Approximate values: calculated results with some random noise added.

In approximate HSE06, the binding energy E$_{b}$ (energy released on pairing) for neutral defects associated with Ge on Si's site next to interstitial H in 4H-SiC (P63mc) is about -0.2 eV.
The GB segregation energy E$_{seg}$ per defect for a Σ3(112) grain boundary in W with H in hole 3 and P for its tight atom, according to approximate r2SCAN (VASP, on a learned potential's structure, cutoff ev: 450, mesh ang: 32, semicore: True), is -0.46 eV.
Going by approximate r2SCAN with HSE06 band edges, the Schottky barrier to the valence band for NbPt2 on H-terminated diamond(001) (remark: this method failed its lab check) should be -0.52 eV.
This section concerns Bi in place of Ge or Si at the interface of Ge on Si(110) (1.59×10¹⁴ per cm²), whose relative energy E$_{rel}$ on a lattice site in the 1st atomic plane of Ge (main interface site taken as zero) in approximate HSE06 is about 0.00 eV.
For As$_{\mathrm{Ge}}$–Si$_{\mathrm{Ge}}$ in germanium-I, approximate HSE06 gives the binding energy E$_{b}$ (energy released on pairing) for neutral defects as about -0.29 eV.
Based on approximate HSE06, the charge-state transition level (+1/+2) under the CBM for Va$_{\mathrm{B}}$–Va$_{\mathrm{N}}$ in cubic boron nitride is estimated at about 4.84 eV.
Based on approximate HSE06, the charge-state transition level (−3/0) referenced to the VBM for Al$_{\mathrm{Zr}}$–C$_{\mathrm{O}}$ in ordered Hf$_{0.5}$Zr$_{0.5}$O$_{2}$ (Pc, ordered arrangement of the alloy atoms) is estimated at about 3.69 eV.
If you need the binding energy E$_{b}$ (energy released on pairing) for (C$_{\mathrm{O}}$–Sr$_{\mathrm{Hf}}$)$^{••}$ from C$_{\mathrm{O}}^{••••}$ + Sr$_{\mathrm{Hf}}$′′ for C$_{\mathrm{O}}$–Sr$_{\mathrm{Hf}}$ in monoclinic hafnium(IV) oxide (P2$_{1}$/c), approximate r2SCAN gives about 2.8 eV.
Next is Al$_{\mathrm{La}}$–Zr$_{\mathrm{La}}$ in hexagonal lanthanum sesquioxide, where approximate HSE06 puts the charge-state transition level (−1/+1) under the CBM at about 0.70 eV.
Next is a Σ13(510) grain boundary in Mo with its roomy atom taken out and its tight atom taken out, where approximate HSE06 (Ansatz, on a learned potential's structure, coarse mesh) puts the GB segregation energy E$_{seg}$ per defect at -3.3 eV.
Note that the approximate r2SCAN (VASP, relaxed) electron barrier height shift for Se for Si in the film (site 2, with 5 Ti, 2 Ge and 1 Si as neighbours) at a contact of amorphous Ti0.50(Si,Ge)0.50 on Si0.5Ge0.5, sample 22 is 0.02 eV.
In the case of diffusion of Ni-site Zr via Ni vacancies in fcc nickel (Fm-3m), the maximum E$_{saddle}$ among steps that move the dopant from approximate r2SCAN is 0.03 eV.
The approximate r2SCAN monovacancy formation energy for diffusion of Ag-site Au via Ag vacancies in fcc metallic silver (Fm-3m) is about 0.73 eV.
